Machine-learned estimates follow: all values approximate what the named method would give, and none is a calculation or measurement. Some random noise has been added.

For a Pd–Li defect pair (Pd$_\text{Si}$–Li$_\text{i}$) in Si, estimated HSE06 gives the pairing energy for neutral defects (positive means attraction) as 1.5 eV.
Estimated HSE06 association energy (neutral pair from neutral constituents, energy cost of separating the pair) for the complex formed by substitutional Pt on the Si site and substitutional Ag on the Si site in zinc blende SiGe (ordered arrangement of the alloy atoms): 0.4 eV.
The short answer is that the estimated HSE06 pair binding energy for neutral pair from neutral constituents (energy released on pairing) for a pair made of arsenic at the germanium position and a copper interstitial (As_Ge–Cu_i) in zinc-blende Si0.5Ge0.5 (an ordered alloy) is -0.06 eV.
For Cu_i–Na_i in zincblende SiGe (F-43m, #216, chemically ordered alloy), we find the estimated HSE06 binding energy (positive if they attract) (between neutral defects) to be about 0.9 eV.
Estimated work of separation (relaxed, with the impurity staying on whichever surface gives the lower energy) for TiN(001) deposited over F at a coverage of 0.40 ML on TiO$_2$(100) (rutile type) (remark: not checked against measurements) (estimated r2SCAN): about 0.4 J m-2.
The estimated r2SCAN+rVV10 data give the relaxed work of separation (cost per unit area of detaching the film, with the impurity on the more favourable face) for the Nb(110)/Zr-terminated orthorhombic perovskite-type CaZrO$_3$(010) junction incorporating a sheet density of 1.0e15 P atoms per cm² (remark: this method failed a lab check: a work of adhesion's change between two substrates) as 0.6 J m-2.
